Surrogate-model predictions

compound, theory, remark, result
rhombohedral Ti5Al2C3(0001) deposited on tetragonal CdAs2(100), ML-predicted r2SCAN+rVV10, this method failed a lab check: work of separation, separation work 3.21 J m-2
RuAl(110) on SiC(10−10) (4H structure), ML-predicted r2SCAN+rVV10, this method failed its lab check, ideal work of separation (W_sep) 3.3 J m-2
cubic Ni(111) deposited on cubic CaSe(100), ML-predicted r2SCAN+rVV10, this method failed a lab check: work of separation, separation work 1.28 J m-2
trigonal Ti3O(10-10) deposited on cubic PdGa(100), ML-predicted r2SCAN+rVV10, -, separation work 3.33 J m-2
cubic ScNi2(100) deposited on cubic PrPt2(100), ML-predicted r2SCAN+rVV10, -, separation work 3.6 J m-2
hexagonal Mg(10-10) deposited on cubic NaF(100), ML-predicted r2SCAN+rVV10, this method failed a lab check: work of separation, separation work 0.4 J m-2
hexagonal Ta2AlC(0001) deposited on cubic NaCl(110), ML-predicted r2SCAN+rVV10, this method failed a lab check: work of separation, separation work 0.71 J m-2
cubic Cu(100) deposited on cubic CuI(110), ML-predicted r2SCAN+rVV10, this method failed a lab check: work of separation, separation work 1.13 J m-2
cubic Rh(100) deposited on cubic Pt(100), ML-predicted r2SCAN+rVV10, -, separation work 5.55 J m-2
hexagonal Ti3Al(20-21) deposited on cubic CoGa(110), ML-predicted r2SCAN+rVV10, -, separation work 4.06 J m-2
cubic SrF2(111) deposited on trigonal CaO2H2(0001), ML-predicted r2SCAN+rVV10, -, separation work 0.42 J m-2
TiN(001) bonded to BiOCl(001) (matlockite structure), ML-predicted r2SCAN+rVV10, this method failed a lab check: a work of adhesion's change between two substrates, ideal work of separation (W_sep) 0.64 J m-2
cubic YZn(100) deposited on tetragonal Zr9S2(001), ML-predicted r2SCAN+rVV10, -, separation work 3.17 J m-2
tetragonal Mg2NF(101) deposited on monoclinic V2O5(001), ML-predicted r2SCAN+rVV10, -, separation work 0.83 J m-2
cubic Nb(100) deposited on trigonal Li2CeP2(10-11), ML-predicted r2SCAN+rVV10, this method failed a lab check: work of separation, separation work 3.03 J m-2
P63/mmc Dy(0001) on Imma BaAg2(112), ML-predicted r2SCAN+rVV10, -, separation work 1.84 J m-2
cubic Rb2Se(110) deposited on tetragonal PbTiO3(210), ML-predicted r2SCAN+rVV10, -, separation work 1.07 J m-2
hexagonal TaSi2(0001) deposited on cubic Al(100), ML-predicted r2SCAN+rVV10, -, separation work 2.96 J m-2
orthorhombic YScO3(110) deposited on orthorhombic Mg2PN3(100), ML-predicted r2SCAN+rVV10, -, separation work 1.89 J m-2
tetragonal IrO2(100) deposited on hexagonal Mo2GaC(0001), ML-predicted r2SCAN+rVV10, -, separation work 4.66 J m-2
cubic Ca(111) deposited on monoclinic Nb2Se(001), ML-predicted r2SCAN+rVV10, -, separation work 1.35 J m-2
W(111) [Im-3m] deposited on cubic YNi2(111), ML-predicted r2SCAN+rVV10, -, separation work 4.07 J m-2
Pm-3m LaMg(110) on Fm-3m KH(110), ML-predicted r2SCAN+rVV10, this method failed a lab check: work of separation, separation work 0.88 J m-2
hexagonal Ti2GaC(0001) deposited on cubic YbIn(100), ML-predicted r2SCAN+rVV10, -, separation work 3.37 J m-2
trigonal Ta2C(0001) deposited on cubic TiC(100), ML-predicted r2SCAN+rVV10, -, separation work 4.41 J m-2
R3m CsGeI3(11-20) on F-43m TiPtSn(110), ML-predicted r2SCAN+rVV10, -, separation work 1.21 J m-2
cubic Ac(111) deposited on tetragonal SrS2(112), ML-predicted r2SCAN+rVV10, this method failed a lab check: work of separation, separation work 2.4 J m-2
cubic LaNi2(100) deposited on cubic VIr3(110), ML-predicted r2SCAN+rVV10, -, separation work 4.22 J m-2
Pmmn RuB2(001) on Fm-3m Pt(110), ML-predicted r2SCAN+rVV10, -, separation work 3.91 J m-2
hexagonal NbN(10-10) deposited on cubic LuRh2(100), ML-predicted r2SCAN+rVV10, -, separation work 2.76 J m-2
cubic HfC(100) deposited on tetragonal In(101), ML-predicted r2SCAN+rVV10, -, separation work 1.49 J m-2
orthorhombic V2C(010) deposited on tetragonal MgSb2O6(101), ML-predicted r2SCAN+rVV10, this method failed a lab check: work of separation, separation work 3.92 J m-2